Approximate values: calculated results with some random noise added.

Density functional theory with approximate r²SCAN with HSE06 band edges puts the Φ<sub>Bp</sub> for a LaPb<sub>3</sub>/3C-SiC(100) stack (remark: this method failed its lab check) at 1.9 eV.
If approximate r²SCAN+rVV10 with HSE06 band edges is used for monolayer phosphorene on Pt3Sn(111) (remark: the sheet didn't stay whole; this method failed a lab check: a barrier's change between two contacts, against spectra), the resulting Φ<sub>Bp</sub> is 1.25 eV.
System: an YIr/4H-SiC(000-1) stack (remark: this method failed its lab check); functional: approximate r²SCAN with HSE06 band edges; Φ<sub>Bp</sub>: about 1.57 eV.
If you need the Φ<sub>Bp</sub> for the Ru<sub>2</sub>Si(001) [Pnma]/RuSi(110) [P2<sub>1</sub>3] interface (remark: this method failed a lab check: a barrier's change between two metals on one substrate), approximate r²SCAN+rVV10 with HSE06 band edges gives about 0.1 eV.
Property: Φ<sub>Bp</sub>; system: the SrPd<sub>2</sub>(100) [Fd-3m]/InVO<sub>4</sub>(011) [Cmcm] interface (remark: this method failed a lab check: a barrier's change between two metals on one substrate); approximate r²SCAN+rVV10 with HSE06 band edges value: 3.9 eV.
Based on approximate r²SCAN with HSE06 band edges, the Φ<sub>Bp</sub> for a NbH<sub>2</sub>/4H-SiC(000-1) stack (remark: this method failed its lab check) is estimated at 1.75 eV.
If you need the Φ<sub>Bp</sub> for the YZn(110) [Pm-3m]/ScVO<sub>4</sub>(110) [I4<sub>1</sub>/amd] interface (remark: this method failed a lab check: a barrier's change between two metals on one substrate), approximate r²SCAN+rVV10 with HSE06 band edges gives about 3.6 eV.
Applied to 1L-SnS<sub>2</sub> in contact with Tl(0001) (remark: this method failed a lab check: a barrier's change between two contacts, against spectra), approximate r²SCAN+rVV10 with HSE06 band edges gives the Φ<sub>Bp</sub> as 1.92 eV.
The Φ<sub>Bp</sub> that approximate r²SCAN with HSE06 band edges assigns to largely disordered CrHf/a-HfSiO<sub>4</sub>, with 7 interfacial O atoms per nm² (remark: a learned potential made the glass; doubtful) is 4.78 eV.
Next is a ScRe<sub>2</sub>/O-terminated diamond(111) stack (remark: this method failed its lab check), where approximate r²SCAN with HSE06 band edges puts the Φ<sub>Bp</sub> at about 2.17 eV.
For a system consisting of a TiPt<sub>3</sub>/6H-SiC(0001) stack (remark: this method failed its lab check), the approximate r²SCAN with HSE06 band edges Φ<sub>Bp</sub> is about 1.22 eV.
With exchange and correlation described by approximate r²SCAN+rVV10 with HSE06 band edges, the Φ<sub>Bp</sub> for 1L-InSe in contact with Rh(110) (remark: the sheet didn't stay whole; this method failed a lab check: a barrier's change between two contacts, against spectra) is about 1.85 eV.
For largely disordered TiZr/a-HfO<sub>2</sub>, with 4.5 interfacial O atoms per nm² (remark: a learned potential made the glass; doubtful), we find the approximate r²SCAN with HSE06 band edges Φ<sub>Bp</sub> to be 4.4 eV.
Based on approximate r²SCAN+rVV10 with HSE06 band edges, the Φ<sub>Bp</sub> for Pnnm Pd2B(101) on I4/mmm RbAgO(101) (remark: this method failed a lab check: a barrier's change between two metals on one substrate) is estimated at 1.2 eV.
